Values estimated by a neural network:

Q: What does an ML model of a learned potential give for a-Ge0.53Se0.36Sb0.11?
A: The density ρ is 4.9 g/cm^3.